Surrogate-model predictions

ML-estimated HSE06 gives Ga on Ge's site next to interstitial Mn in diamond-cubic Ge (space group Fd-3m) a complex binding energy for neutral pair from neutral constituents (positive if bound) of 1.13 eV.